Surrogate-model predictions

[estimated r²SCAN+rVV10] Pm-3m ScPt3(100) on F-43m GaSb(100) (remark: this method failed a lab check: work of separation): ideal work of separation (W_sep) = 3.08 J/m^2
[estimated r²SCAN+rVV10] Ni3N(0001) (P6_322)/LaNi2(111) (Fd-3m) interface: ideal work of separation (W_sep) = 3.69 J/m^2
[estimated r²SCAN+rVV10] ThSiO4(100) (I4_1/amd)/V2O5(001) (P2_1/m) interface: ideal work of separation (W_sep) = 0.69 J/m^2
[estimated r²SCAN+rVV10] LiBr(110) (Fm-3m)/K2SnCl6(110) (Fm-3m) interface: ideal work of separation (W_sep) = 0.19 J/m^2
[estimated r²SCAN+rVV10] Fd-3m LaNi2(110) on P6/mmm NbB2(10-11): ideal work of separation (W_sep) = 3.18 J/m^2
[estimated r²SCAN+rVV10] I4/mmm WSi2(101) on Pnma ThSe2(001) (remark: this method failed a lab check: work of separation): ideal work of separation (W_sep) = 1.33 J/m^2
[estimated r²SCAN+rVV10] Cmcm HfTe5(021) on Pm-3m LaSn3(110): ideal work of separation (W_sep) = 1.04 J/m^2
[estimated r²SCAN+rVV10] TaB2(0001) (P6/mmm)/V(100) (Im-3m) interface: ideal work of separation (W_sep) = 6.2 J/m^2
[estimated r²SCAN+rVV10] CuGaS2(110) (I-42d)/LiC(112) (Immm) interface: ideal work of separation (W_sep) = 0.98 J/m^2
[estimated r²SCAN+rVV10] P63mc Ru7B3(10-10) on Pnma Ca2Si(001) (remark: this method failed a lab check: work of separation): ideal work of separation (W_sep) = 3.32 J/m^2
[estimated r²SCAN+rVV10] ZrMo2(111) (Fd-3m)/IrSi(010) (Pnma) interface: ideal work of separation (W_sep) = 4.85 J/m^2
[estimated r²SCAN+rVV10] P-31c Ti3O(0001) on P63/mmc Er(10-10): ideal work of separation (W_sep) = 3.24 J/m^2
[estimated r²SCAN+rVV10] CuPd(110) deposited on CrB-type VB(111) (remark: this method has passed no lab check, and failed one on pairs that react): separation work = 4.07 J/m^2
[estimated r²SCAN+rVV10] RbCl(100) (Fm-3m)/SnS2(0001) (P-3m1) interface: ideal work of separation (W_sep) = 0.22 J/m^2
[estimated r²SCAN+rVV10] CaSnO3(10-14) (R-3)/SnO(001) (P4/nmm) interface: ideal work of separation (W_sep) = 0.49 J/m^2
[estimated r²SCAN+rVV10] Pm-3m NiAl(110) on I4/mmm ZrH2(101): ideal work of separation (W_sep) = 2.42 J/m^2
[estimated r²SCAN+rVV10] Bi(01-12) (R-3m)/ZnCN2(110) (I-42d) interface (remark: this method failed a lab check: work of separation): ideal work of separation (W_sep) = 0.33 J/m^2
[estimated r²SCAN+rVV10] Cu(111) (Fm-3m)/HfPdSn(100) (F-43m) interface (remark: this method failed a lab check: work of separation): ideal work of separation (W_sep) = 2.55 J/m^2
[estimated r²SCAN+rVV10] TaS3(10-1) (P2_1/m)/BeSe(110) (F-43m) interface (remark: this method failed a lab check: work of separation): ideal work of separation (W_sep) = 0.18 J/m^2
[estimated r²SCAN+rVV10] F-43m CdS(110) on Fdd2 Ag2O3(110): ideal work of separation (W_sep) = 1.97 J/m^2
[estimated r²SCAN+rVV10] Ir3Si(110) (I4/mcm)/ZrTe(10-11) (P-6m2) interface: ideal work of separation (W_sep) = 4.15 J/m^2
[estimated r²SCAN+rVV10] Pm-3m TmIn3(111) on P63/mmc Sm(0001): ideal work of separation (W_sep) = 2.23 J/m^2
[estimated r²SCAN+rVV10] P42/n Nb3Si(100) on Pnma Cd2GeAs4(001) (remark: this method failed a lab check: work of separation): ideal work of separation (W_sep) = 2.46 J/m^2
[estimated r²SCAN+rVV10] Au(111) deposited on Sr-terminated orthorhombic perovskite-type SrHfO3(010) (remark: this method failed a lab check: a work of adhesion's change between two substrates): separation work = 0.83 J/m^2
[estimated r²SCAN+rVV10] HfB2(11-20) (P6/mmm)/LaMg(100) (Pm-3m) interface: ideal work of separation (W_sep) = 2.96 J/m^2
[estimated r²SCAN+rVV10] MoO2(101) (P4_2/mnm)/ScRh3(111) (Pm-3m) interface: ideal work of separation (W_sep) = 3.08 J/m^2
[estimated r²SCAN+rVV10] P-3m1 CaI2(0001) on P63mc MgTe(10-10): ideal work of separation (W_sep) = 0.18 J/m^2
[estimated r²SCAN+rVV10] V3B2(201) (P4/mbm)/YPtSb(110) (F-43m) interface (remark: this method failed a lab check: work of separation): ideal work of separation (W_sep) = 2.7 J/m^2
[estimated r²SCAN+rVV10] MgAu(100) (Pm-3m)/V3S(110) (I-42m) interface: ideal work of separation (W_sep) = 2.45 J/m^2
[estimated r²SCAN+rVV10] Re(0001) deposited on rutile-type MgF2(100) (remark: this method failed a lab check: a work of adhesion's change between two substrates): separation work = 0.46 J/m^2
[estimated r²SCAN+rVV10] CoAl(110) (Pm-3m)/CuAlO2(01-12) (R-3m) interface (remark: this method failed a lab check: work of separation): ideal work of separation (W_sep) = 1.31 J/m^2
[estimated r²SCAN+rVV10] Sn(101) (I4_1/amd)/ZnCN2(110) (I-42d) interface (remark: this method failed a lab check: work of separation): ideal work of separation (W_sep) = 0.49 J/m^2